Values estimated by a neural network for known or invented materials (not first-principles results).

- Mg₂Zn₃SeO₄ (I4̄m2, #119), selenium-on-oxygen antisite, growth conditions giving the lowest defect formation energy: ML-r²SCAN with HSE06 band edges (remark: further charges may be stable) formation energy with Fermi level in mid gap 1.58 eV
- Ag₂Te₄O₁₁ (P1̄, #2): ML-DFT-r2SCAN hole mass 5.0 m_e
- 4H-SiC(0001) contacted by YSn₃: ML-r²SCAN with HSE06 band edges (remark: this method failed a lab check) electron barrier 1.36 eV
- Na₂ThSc₂Ga₃Te₈ (P1̄, #2): ML-DFT-HSE06 electronic permittivity 9.9